{"compound": "Ru2Ir3Sb5Te5", "space_group": "Pc", "method": "ML-r2SCAN+rVV10", "shear modulus μ [GPa]": 82}
{"compound": "CuAu(101)/LaScO3(100) stack", "method": "ML-r2SCAN+rVV10 with HSE06 band edges", "barrier height Φ_Bn [eV]": 2.77}
{"compound": "Ag3 Eu1 In1 Te10 Zn6", "space_group": "P2_1", "method": "ML-r2SCAN+rVV10", "predicted band gap [eV]": 0.14}
{"compound": "Cu2 Si1 Sr1", "space_group": "P4_2/mmc", "system": "(110)-oriented surface", "method": "ML-r2SCAN meta-GGA", "electron work function [eV]": 2.76}
{"compound": "SnTe(110)/Ho2O3(100)", "method": "ML-r2SCAN+rVV10 with HSE06 band edges", "remark": "4f levels left out", "VBM of the film relative to the substrate [eV]": 3.78}
{"compound": "Ta6VRu", "space_group": "I4/mmm", "method": "ML-r2SCAN meta-GGA", "shear modulus μ [GPa]": 82}
{"compound": "ordered Hg0.375Zn0.625Br2", "space_group": "P2_1/m", "method": "ML-HSE06 hybrid DFT", "predicted band gap [eV]": 3.12}
{"compound": "Ca1 O3 Sr2", "space_group": "P-3m1", "system": "(0001)-oriented surface", "method": "ML-r2SCAN+rVV10", "ionization potential [eV]": 3.54}
{"compound": "amorphous Ti0.6Al0.4O1.31N0.33 on GaN", "method": "ML-r2SCAN with hybrid band edges", "remark": "a learned potential made the glass; this method failed a lab check", "electron barrier height [eV]": 0.67}
{"compound": "strontium in cobalt at 650 K", "method": "ML-r2SCAN meta-GGA", "segregation free energy at grain boundaries (ΔF_seg) [eV]": -1.99}
{"compound": "O7 W2 Zr1", "space_group": "C2/c", "system": "(001)-oriented surface", "method": "ML-r2SCAN meta-GGA", "specific surface energy [J/m²]": 1.13}
{"compound": "F11 Mo2 Rb4", "space_group": "F-43m", "method": "ML-r2SCAN+U", "hole effective mass m_p* [m₀]": 25.2}
{"compound": "C10H8ClMnN3O2", "space_group": "P-1", "system": "(221) surface", "method": "ML-r2SCAN+rVV10", "ionization potential [eV]": 4.77}
{"compound": "SiTiMgOxNy glass (Si:Ti:Mg = 49:36:15, O:N = 79:21)", "method": "an ML model of a learned potential", "mass density ρ_m [g/cc]": 3.13}
{"compound": "O24 P6 Zn1 Zr4", "space_group": "R-3", "method": "ML-HSE06 hybrid DFT", "electronic dielectric constant": 2.82}
{"compound": "Cs2TaW3O12", "space_group": "C2/c", "method": "ML-r2SCAN+U", "predicted band gap [eV]": 0.00}